## Y₃ZrZn₄ (space group P4/mmm)
ML-r²SCAN results
predicted band gap: 0.0 eV

## ordered In₀.₆₂₅Al₀.₃₇₅BO₃ (space group R3̄)
ML-PBEsol results
predicted band gap: 3.5 eV

## NbV2CuSe10S2 (space group C2)
ML-r²SCAN results
predicted band gap: 0.3 eV

## Ta₂TiN (space group P6₃/mmc)
ML-r²SCAN results
predicted band gap: 0.0 eV